Estimated by a model fitted to DFT

estimated r²SCAN+rVV10 gives hexagonal Mg(0001)/tetragonal Sn(100) a work of separation of 1.2 J m-2.

estimated r²SCAN+rVV10 predicts that orthorhombic LaInO3(001)/cubic PtP2(110) has a work of separation of 1.63 J m-2.

estimated r²SCAN+rVV10 predicts that cubic TiN(100)/orthorhombic Nb2C(100) has a work of separation of 3.02 J m-2.

estimated r²SCAN+rVV10 gives P6/mmm AlB2(0001) on I41/a CaWO4(001) (remark: this method failed a lab check: work of separation) a work of separation of 0.99 J m-2.

estimated r²SCAN+rVV10 gives tetragonal ZrSiS(001)/rhombohedral Sb(01-15) a work of separation of 0.3 J m-2.

estimated r²SCAN+rVV10 gives F-43m BeSe(110) on R-3c Fe2O3(01-12) a work of separation of 1.3 J m-2.

estimated r²SCAN+rVV10 gives P21/c As2Se3(010) on F-43m TiNiSn(110) a work of separation of 1.73 J m-2.

estimated r²SCAN+rVV10 predicts that orthorhombic LaRh(111)/tetragonal MoSi2(001) has a work of separation of 3.01 J m-2.

estimated r²SCAN+rVV10 gives B3 AlSb(110)/cubic Bi2Sn2O7(110) a work of separation of 0.84 J m-2.

estimated r²SCAN+rVV10 predicts that rhombohedral InSe(0001)/trigonal CaMg2N2(0001) has a work of separation of 0.41 J m-2.

estimated r²SCAN+rVV10 predicts that P6222 NbGe2(0001) on Pm-3m ThRh3(111) has a work of separation of 3.81 J m-2.

estimated r²SCAN+rVV10 gives Pnma IrGe(001) on Immm LiC(011) (remark: this method failed a lab check: work of separation) a work of separation of 1.16 J m-2.

estimated r²SCAN+rVV10 predicts that β-YF3-structured YF3(010) with a CoAl(110) overlayer (remark: this method failed a lab check: a work of adhesion's change between two substrates) has a work of separation of 0.31 J m-2.

estimated r²SCAN+rVV10 gives hexagonal Ru(10-10)/cubic Pd3Sn(100) a work of separation of 4.35 J m-2.

estimated r²SCAN+rVV10 gives rutile-structured MgF2(101) with a Fe(110) overlayer (remark: this method failed a lab check: a work of adhesion's change between two substrates) a work of separation of 0.99 J m-2.

estimated r²SCAN+rVV10 gives P42/mnm TaO2(110) on Pnma Co2Si(101) a work of separation of 2.16 J m-2.